formula; space group; functional; predicted band gap [eV]
intermetallic CoPd2Cu; P-6m2; ML-r2SCAN; 0.00
intermetallic PtCuIn4; P4/mmm; ML-r2SCAN; 0.00